A machine-learned model estimated all of the following values to approximate the stated functional; they are not calculations or measurements. Some random noise has been added.

For the relaxed work of separation for Nb(110) bonded to HfSi2(111) with 2.6 atoms/nm² of S in between (remark: this method has passed no lab check, and failed one on pairs that react), the surrogate r2SCAN+rVV10 value is 2.60 J m-2.
[surrogate DFT-r2SCAN] The relaxed work of separation (impurity left on the energetically preferred surface) for the W(110)/CaO(110) junction incorporating O at a coverage of 1 ML (remark: not checked against measurements) is about 1.80 J m-2.
What does surrogate r2SCAN+rVV10 give for the impurity-modified work of separation of Ta(110) on C54-type TiSi2(010) with 7.9 atoms/nm² of Mg trapped beneath the film (remark: this method has passed no lab check, and failed one on pairs that react)? 2.49 J m-2.
The predicted relaxed separation work for Bi(0001) on Mo-terminated SrMoO3(001) with 1.17 ML of S between them (remark: not checked against measurements), using surrogate DFT-r2SCAN, is 0.2 J m-2.
For La(111) on B-terminated Ta2B(001) with 7.5 atoms/nm² of S between them (remark: this method has passed no lab check, and failed one on pairs that react), surrogate r2SCAN+rVV10 gives the relaxed separation work as about 1.1 J m-2.
For reference, the surrogate r2SCAN+rVV10 work of separation (relaxed, with the impurity staying on whichever surface gives the lower energy) for the TiN(001)/NiGe(210) interface with 9.0e14 F atoms per square centimetre (remark: this method has passed no lab check, and failed one on pairs that react) is 0.8 J m-2.
Modelling the Au(111)/NiGe(011) interface after the addition of B at an areal density of 4.7 nm^-2 (remark: this method has passed no lab check, and failed one on pairs that react) with surrogate r2SCAN+rVV10, one finds that the separation energy per unit area (after relaxation, impurity kept on the side that minimizes the energy) is about 2.2 J m-2.
The interfacial work of separation (both surfaces relaxed, impurity retained by the one that binds it more strongly) obtained with surrogate DFT-r2SCAN for Sb(0001) deposited over 1.2e15 S atoms per square centimetre on C54-type TiSi2(001) (remark: not checked against measurements) is 0.2 J m-2.
The surrogate DFT-r2SCAN data give the relaxed work of adhesion for the Mg(0001)/TiN(001) junction incorporating 4.1 F atoms per square nanometre (remark: not checked against measurements) as 0.8 J m-2.
What does surrogate r2SCAN+rVV10 give for the relaxed interfacial work of separation of a layer of Bi(0001) on a substrate of CoSi2(110) with 9.2 atoms of Mn per square nanometre sandwiched between them (remark: this method has passed no lab check, and failed one on pairs that react)? 1.6 J m-2.
In this work, the relaxed work of separation (impurity left on the energetically preferred surface) for Al-terminated Ti2AlC(0001) coated with Co(0001), with 6.9 atoms of H per square nanometre at the boundary (remark: not checked against measurements) at the surrogate DFT-r2SCAN level is 3.8 J m-2.
For an overlayer of Y(0001) on MgO(001) with O at 0.88 monolayer coverage at the buried interface (remark: this method failed a lab check: a work of adhesion's change between two substrates), the work of separation expected from surrogate r2SCAN+rVV10 is about 0.97 J m-2.
